# ML estimates (not simulated directly)

According to ML-r²SCAN, the (100) face of K4CN3O10 (Pnma, orthorhombic) (from the bulk band edges) has an ionization potential (IP) of 5.73 eV. According to ML-HSE, the (011) surface of Ca2Cd3Si10 (P2221) (from the bulk band edges) has an ionization potential (IP) of 4.36 eV. At the ML-r²SCAN level, the (103) face of Ba2CaIn2O6 (I4/mmm, tetragonal) (from the bulk band edges) shows an ionization potential (IP) of 3.55 eV. At the ML-HSE level, the (0001) face of ordered InSe0.75S0.25 (P63mc, hexagonal) (from the bulk band edges) shows an ionization potential (IP) of 5.77 eV. According to ML-HSE, the (10-110) face of RhF3 (R-3c, rhombohedral) (from the bulk band edges) has an ionization potential (IP) of 8.69 eV. At the ML-HSE level, the (0001) face of K2ZnSn (P63/mmc, hexagonal) (from the bulk band edges) shows an ionization potential (IP) of 1.72 eV. According to ML-r²SCAN, the (100) face of ordered YAl3.5Ga3.5N8 (P-1, triclinic) (from the bulk band edges) has an ionization potential (IP) of 5.09 eV. According to ML-r²SCAN, the (100) face of SnP2 (P43212, tetragonal) (from the bulk band edges) has an ionization potential (IP) of 5.30 eV.